Machine-learning estimates (not calculations).

Compound & Space group & Case & Functional & Remark & Result \\
\hline
HgAsP & P1, #1 & S_As, in the growth regime where the defect forms most readily & ML-r2SCAN with HSE06 band edges & further charges may be stable & formation energy with Fermi level in mid gap 0.90 eV \\
Sr2HfO4 & P42/ncm & Al on Hf's site & an ML model of the study of a defect (r2SCAN, against HSE06's band edges, with one trapped carrier's self-interaction removed) & further charges may be stable & defect's formation energy in mid-gap, under the growth that favours it 0.06 eV \\
CaAl₂Se₂S₂ & Ama2, #40 & Se_S, in the growth regime where the defect forms most readily & ML-r2SCAN with HSE06 band edges & further charges may be stable & formation energy with Fermi level in mid gap 0.01 eV \\
NaP₂ & C2/m, #12 & Naᵢ, in the growth regime where the defect forms most readily & ML-r2SCAN with HSE06 band edges & further charges may be stable & formation energy with Fermi level in mid gap 1.17 eV \\
Cu₂MgSnTe₄ & I4̄2m, #121 & Fᵢ & an ML model of the study of a defect (r2SCAN+rVV10, against HSE06's band edges) & further charges may be stable & defect's formation energy in mid-gap, under the growth that favours it 1.71 eV \\
Ti₃Os₇O₂₀ & Cmmm, #65 & Ho_Os, in the growth regime where the defect forms most readily & ML-r2SCAN with HSE06 band edges & further charges may be stable & formation energy with Fermi level in mid gap 2.08 eV \\
Mg₂TaN₃ & C2/m, #12 & Ta-site vanadium, in the growth regime where the defect forms most readily & ML-r2SCAN with HSE06 band edges & further charges may be stable & formation energy with Fermi level in mid gap 1.31 eV \\
Cu3Al4AsS6 & R3 & Er on Cu's site, in the growth that favours it most & ML-r2SCAN with HSE06 band edges & further charges may be stable & formation energy with Fermi level in mid gap 3.07 eV \\
SrSn(PO₄)₂ & C2/c, #15 & N_O, in the growth regime where the defect forms most readily & ML-r2SCAN with HSE06 band edges & further charges may be stable & formation energy with Fermi level in mid gap 2.48 eV \\
GaAl₃P₄ & P4̄3m, #215 & Cu_Al & an ML model of the study of a defect (r2SCAN, against HSE06's band edges, with one trapped carrier's self-interaction removed) & further charges may be stable & defect's formation energy in mid-gap, under the growth that favours it 1.48 eV \\
O (oxygen) & R3̄, #148 & Snᵢ, in the growth regime where the defect forms most readily & ML-r2SCAN+rVV10 with HSE06 band edges & further charges may be stable & formation energy with Fermi level in mid gap 4.64 eV \\
MnAl₃C₄ & Amm2, #38 & Mg_Mn & an ML model of the study of a defect (r2SCAN, against HSE06's band edges) & further charges may be stable & defect's formation energy in mid-gap, under the growth that favours it 1.75 eV \\
Ba2Ta2O7 & Cmcm & interstitial H & an ML model of the study of a defect (r2SCAN, against HSE06's band edges) & further charges may be stable & defect's formation energy in mid-gap, under the growth that favours it -0.35 eV \\
Bi₄O₄Se₃ & Amm2, #38 & Eu_Bi & an ML model of the study of a defect (r2SCAN, against HSE06's band edges) & further charges may be stable & defect's formation energy in mid-gap, under the growth that favours it 0.17 eV \\
KCeON & R3m & interstitial O, in the growth that favours it most & ML-r2SCAN with HSE06 band edges & further charges may be stable & formation energy with Fermi level in mid gap 1.97 eV \\
NiBi₂TiO₆ & R3, #146 & V_O, in the growth regime where the defect forms most readily & ML-r2SCAN with HSE06 band edges & further charges may be stable & formation energy with Fermi level in mid gap 1.05 eV \\
In₂GeSe & I4̄2d, #122 & Br_Se, in the growth regime where the defect forms most readily & ML-r2SCAN+rVV10 with HSE06 band edges & further charges may be stable & formation energy with Fermi level in mid gap 0.05 eV \\
Be₂SSe & I4̄2d, #122 & Al_Be, in the growth regime where the defect forms most readily & ML-r2SCAN with HSE06 band edges & further charges may be stable & formation energy with Fermi level in mid gap 0.20 eV \\
MgHfN₂ & I4₁/amd, #141 & Agᵢ & an ML model of the study of a defect (r2SCAN, against HSE06's band edges) & further charges may be stable & defect's formation energy in mid-gap, under the growth that favours it 6.60 eV \\
Mg₃P₂Se₈ & P2₁/c, #14 & V_Mg, in the growth regime where the defect forms most readily & ML-r2SCAN+rVV10 with HSE06 band edges & further charges may be stable & formation energy with Fermi level in mid gap 0.81 eV \\
MgCd₃O₄ & P4̄3m, #215 & V_O, in the growth regime where the defect forms most readily & ML-r2SCAN+rVV10 with HSE06 band edges & further charges may be stable & formation energy with Fermi level in mid gap -0.31 eV \\
SrSnO₃ (strontium tin oxide) & R3̄, #148 & V_O, in the growth regime where the defect forms most readily & ML-r2SCAN with HSE06 band edges & further charges may be stable & formation energy with Fermi level in mid gap 0.80 eV \\
Li₂Te (dilithium telluride) & Pnma, #62 & Se_Te & an ML model of the study of a defect (r2SCAN+rVV10, against HSE06's band edges) & further charges may be stable & defect's formation energy in mid-gap, under the growth that favours it 0.12 eV \\
LuNbO4 & C2/c & Sn on Lu's site & an ML model of the study of a defect (r2SCAN, against HSE06's band edges) & further charges may be stable & defect's formation energy in mid-gap, under the growth that favours it 0.08 eV \\
Y2Se3 & P-3m1 & Mg on Se's site & an ML model of the study of a defect (r2SCAN+rVV10, against HSE06's band edges, with one trapped carrier's self-interaction removed) & further charges may be stable & defect's formation energy in mid-gap, under the growth that favours it 1.32 eV \\
Be2GeSiSb4 & I-4 & Ge vacancy, in the growth that favours it most & ML-r2SCAN with HSE06 band edges & further charges may be stable & formation energy with Fermi level in mid gap 2.04 eV \\
Y6WO12 & R-3 & Mg on Y's site, in the growth that favours it most & ML-r2SCAN with HSE06 band edges & further charges may be stable & formation energy with Fermi level in mid gap 0.88 eV \\
CuInTe₂ (copper indium ditelluride) & I4̄2d, #122 & Bi_Te, in the growth regime where the defect forms most readily & ML-r2SCAN+rVV10 with HSE06 band edges & further charges may be stable & formation energy with Fermi level in mid gap 0.89 eV \\
Li2CaGeO4 & I-42m & Mg on Li's site, in the growth that favours it most & ML-r2SCAN with HSE06 band edges & further charges may be stable & formation energy with Fermi level in mid gap 0.15 eV \\
ScTaO₄ (scandium orthotantalate) & P2/c, #13 & Cl_O, in the growth regime where the defect forms most readily & ML-r2SCAN with HSE06 band edges & further charges may be stable & formation energy with Fermi level in mid gap 0.86 eV \\
In₄Bi₂S₉ & Pmn2₁, #31 & N_S, in the growth regime where the defect forms most readily & ML-r2SCAN+rVV10 with HSE06 band edges & further charges may be stable & formation energy with Fermi level in mid gap 2.52 eV \\
Cd₂SnSiP₄ & I4̄, #82 & Mg_Si & an ML model of the study of a defect (r2SCAN, against HSE06's band edges, with one trapped carrier's self-interaction removed) & further charges may be stable & defect's formation energy in mid-gap, under the growth that favours it 1.38 eV \\